Surrogate-model predictions for real and hypothetical materials (not first-principles results)

Crystal & Method & Remark & Work of adhesion W$_{ad}$ for rigid separation [J/m^2] \\
\hline
largely disordered Cu$_3$Ba/alumina & ML-r2SCAN meta-GGA & a learned potential made the glass & 2.16 \\
Sc$_3$Cd/zirconia & ML-r2SCAN meta-GGA & a learned potential made the glass & 4.44 \\
Mg3Mo on amorphous SiO2 & ML-r2SCAN meta-GGA & a learned potential made the glass & 1.20 \\
crystalline HfAlN$_2$/hafnium silicate, with 7 O/nm² at the interface & ML-r2SCAN meta-GGA & a learned potential made the glass & 3.88 \\
TcTi/hafnium oxide & ML-r2SCAN meta-GGA & a learned potential made the glass & 3.31 \\
Ti$_3$Lu/zirconia & ML-r2SCAN meta-GGA & a learned potential made the glass & 4.67 \\
AlZn/hafnium oxide & ML-r2SCAN meta-GGA & a learned potential made the glass & 1.87 \\
PtRu/zirconia & ML-r2SCAN meta-GGA & a learned potential made the glass & 1.81 \\
LaPt/hafnium silicate & ML-r2SCAN meta-GGA & a learned potential made the glass & 1.97 \\
Tl$_3$Lu/hafnium oxide & ML-r2SCAN meta-GGA & a learned potential made the glass & 1.68 \\
Pt$_3$Nb/hafnium oxide, with 4.5 O/nm² at the interface & ML-r2SCAN meta-GGA & a learned potential made the glass & 3.40 \\
Fe$_3$Zr/silica & ML-r2SCAN meta-GGA & a learned potential made the glass & 2.36 \\
largely disordered CdPt/hafnium silicate, with 2 O/nm² at the interface & ML-r2SCAN meta-GGA & a learned potential made the glass & 1.70 \\
largely disordered AlPd/alumina & ML-r2SCAN meta-GGA & a learned potential made the glass & 1.80 \\
crystalline W$_3$Zr/hafnium oxide & ML-r2SCAN meta-GGA & a learned potential made the glass & 3.49 \\
largely disordered CaLa on amorphous Al2O3 & ML-r2SCAN meta-GGA & a learned potential made the glass & 3.68 \\
crystalline Ni$_3$Ag/hafnium oxide & ML-r2SCAN meta-GGA & a learned potential made the glass & 1.15 \\
Mo3Pb on amorphous SiO2 & ML-r2SCAN meta-GGA & a learned potential made the glass & 0.17 \\
Be$_3$Nb/hafnium oxide & ML-r2SCAN meta-GGA & a learned potential made the glass & 3.26 \\
crystalline W3ZrC4 on amorphous HfO2 with 7 O/nm² between them & ML-r2SCAN meta-GGA & a learned potential made the glass & 2.64 \\
Hf$_3$Zn/alumina & ML-r2SCAN meta-GGA & a learned potential made the glass & 3.00 \\
crystalline iridium mononitride/alumina & ML-r2SCAN meta-GGA & a learned potential made the glass & 1.43 \\
MnTl on amorphous HfO2 & ML-r2SCAN meta-GGA & a learned potential made the glass & 0.32 \\
Ir$_3$Cr/zirconia & ML-r2SCAN meta-GGA & a learned potential made the glass & 2.37 \\